# Values estimated by a neural network

| Formula | Theory | Remark | Barrier height for electrons going from the first layer to the second layer [eV] |
|---|---|---|---|
| In₀.₈₇₅Al₀.₁₂₅As/InAs₀.₈₁₂₅Sb₀.₁₈₇₅ heterostructure (substrate: InP₀.₈₇₅Sb₀.₁₂₅(001)) | ML-HSE06+SOC | this method failed a lab check | -0.14 |
| ZnS₀.₄₃₇₅Se₀.₃₇₅Te₀.₁₈₇₅/In₀.₃₁₂₅Ga₀.₆₈₇₅As heterostructure (substrate: GaP(001)) | ML-HSE06+SOC | this method failed a lab check | -0.39 |
| Al₀.₈₇₅Ga₀.₁₂₅As₀.₉₃₇₅P₀.₀₆₂₅/Ge heterostructure (substrate: Si(110)) | ML-HSE06+SOC | this method failed a lab check | 0.12 |
| GaAs₀.₃₇₅P₀.₆₂₅/In₀.₃₇₅Ga₀.₆₂₅P heterostructure (substrate: GaAs(001)) | ML-HSE06+SOC | this method failed a lab check | 0.01 |
| In₀.₃₁₂₅Al₀.₆₈₇₅N/In₀.₁₈₇₅Al₀.₈₁₂₅N heterostructure (substrate: Al₀.₃₅Ga₀.₆₅N(0001)) | ML-HSE06+SOC | this method failed a lab check | 0.56 |
| InAs/In₀.₆₂₅Al₀.₃₇₅As₀.₄₃₇₅P₀.₅₆₂₅ heterostructure (substrate: InP(110)) | ML-HSE06+SOC | this method failed a lab check | 0.61 |
| AlAs/ZnS0.5Se0.3125Te0.1875 on GaAs(001) | ML-HSE06+SOC | this method failed a lab check | -0.06 |
| GaSb/AlN heterostructure (substrate: GaAs(001)) | ML-HSE06+SOC | this method failed a lab check | 0.69 |
| GaAs₀.₂₅Sb₀.₇₅/InAs heterostructure (substrate: InAs(001)) | ML-HSE06+SOC | this method failed a lab check | -0.60 |
| GaAs0.5625P0.4375/In0.0625Al0.9375P on GaP(001) | ML-HSE06+SOC | this method failed a lab check | -0.58 |
| GaAs₀.₃₇₅Sb₀.₆₂₅/In₀.₈₁₂₅Al₀.₁₈₇₅As heterostructure (substrate: GaAs(110)) | ML-HSE06+SOC | this method failed a lab check | -0.32 |
| In₀.₇₅Al₀.₀₆₂₅Ga₀.₁₈₇₅P/In₀.₅Ga₀.₅As heterostructure (substrate: InP(001)) | ML-HSE06+SOC | this method failed a lab check | -0.42 |
| AlAs0.0625Sb0.9375/In0.4375Ga0.5625Sb on In0.375Al0.625As(001) | ML-HSE06+SOC | this method failed a lab check | -0.20 |
| Mg₀.₅₆₂₅Cd₀.₄₃₇₅Te/In₀.₁₂₅Ga₀.₈₇₅Sb heterostructure (substrate: AlAs₀.₂₅Sb₀.₇₅(001)) | ML-HSE06+SOC | this method failed a lab check | -0.49 |
| Si₀.₂₁₈₇₅Ge₀.₇₈₁₂₅/Si₀.₄₆₈₇₅Ge₀.₄₀₆₂₅Sn₀.₁₂₅ heterostructure (substrate: Si₀.₇₅Ge₀.₂₅(001)) | ML-HSE06+SOC | this method failed a lab check | -0.17 |
| AlAs₀.₆₈₇₅Sb₀.₃₁₂₅/GaP₀.₇₅Sb₀.₂₅ heterostructure (substrate: In₀.₂₅Ga₀.₇₅As(001)) | ML-HSE06+SOC | this method failed a lab check | -0.05 |